Output of a DFT surrogate for known or invented materials (not simulated directly):

ML-r²SCAN run on V4Re2Si4O25 (space group P-1), (01-1) surface finished: IP = 8.34 eV
ML-r²SCAN run on NaNbO₃ (phase Q), (010) slab finished: IP = 6.40 eV
ML-r2SCAN+rVV10 run on K₄BaGa₁₄Pb₇Br₃₄(310) slab (space group Cmmm) finished: IP = 5.37 eV
ML-r2SCAN+U run on FeCrO₃(140) slab (space group Pnma) finished: IP = 5.71 eV